Machine-learning estimates, not calculations

A nearest-neighbor pair of an extra, interstitial Na atom and a Li interstitial in α-quartz SiO2 was studied in surrogate HSE06, where its association energy for Li_i(-1) + Na_i(+1) → Li_i–Na_i(0) equals 2.18 eV.
The Ba_Ge-La_Ge complex in α-quartz GeO2 (P3121) was studied in ML-HSE06, where its energy gain upon Ba_Ge(0) + La_Ge(-1) → Ba_Ge–La_Ge(-1) equals 1.69 eV.
A complex of magnesium in place of one silicon atom and a F_i interstitial in 4H-SiC was studied in ML-HSE06, where its defect-pair binding energy for Mg_Si(0) + F_i(+1) → Mg_Si–F_i(+1) equals 1.86 eV.
Within estimated HSE06, a complex of substitutional S on the O sublattice and substitutional Si on the Zr sublattice in monoclinic ZrO2 (P21/c) is found to have a reaction energy gain for S_O(0) + Si_Zr(0) → S_O–Si_Zr(0) of 1.62 eV.
The first-neighbour pair formed by an extra Mn atom between lattice sites and the Mg-on-Hf substitution in m-HfO2 was studied in ML-predicted HSE06, where its binding energy (positive if they attract) (Fermi level at the conduction band's bottom) equals 0.01 eV.
The first-neighbour pair formed by Ag substituting for Si and the Si vacancy in diamond cubic Si (Fd-3m) was studied in ML-HSE06, where its binding energy of the pair in charge state -1 equals 3.33 eV.
Within ML-predicted HSE06, substitutional Al on the Zr site in the first coordination shell of substitutional P on the Zr site in Hf0.5Zr0.5O2 in hafnia's polar orthorhombic form, with Hf and Zr in alternate (001) planes is found to have an energy gain upon Al_Zr(-1) + P_Zr(-1) → Al_Zr–P_Zr(-2) of 0.31 eV.
An interstitial Li atom and K on the Si sublattice on neighbouring sites in Si2N2O (Cmc21) was studied in ML-predicted HSE06, where its binding energy with pair and constituents neutral equals 6.21 eV.
Li on Mg's site next to Se on O's site in B1 MgO was studied in surrogate HSE06, where its charge-conserving binding energy for Li_Mg(0) + Se_O(+2) → Li_Mg–Se_O(+2) equals 2.19 eV.
The K_Ga-V_Ga pair in β-Ga2O3 (C2/m) was studied in ML-HSE06, where its binding energy for E_F pinned at mid-gap equals 1.39 eV.
Y substituting for In next to the B-on-In substitution in zinc-blende InP was studied in ML-estimated HSE06, where its binding energy for all-neutral constituents equals 0.12 eV.
Within ML-predicted HSE06, substitutional silicon on the carbon sublattice beside a nitrogen atom occupying a carbon site in diamond is found to have a binding energy (positive if they attract) (between neutral defects) of 1 eV.
Within estimated HSE06, the Ca_Y-In_Y pair in cubic Y2O3 (Ia-3) is found to have a binding energy (positive if they attract) (Fermi level at the conduction band's bottom) of -0.42 eV.
Within ML-HSE06, Sr on the Ga sublattice and the C_i defect side by side in hexagonal GaN is found to have a binding energy (attraction positive) for Sr_Ga(-1) + C_i(+2) → Sr_Ga–C_i(+1) of 1.59 eV.
A complex of a Mg_Al substitution and an extra, interstitial chromium atom in wurtzite AlN (P63mc) was studied in ML-HSE06, where its E_B (neutral) equals 4.18 eV.
The As_O substitutional defect and C substituting for Al side by side in α-Al2O3 was studied in ML-predicted HSE06, where its association energy for As_O(-1) + C_Al(-2) → As_O–C_Al(-3) equals 2.19 eV.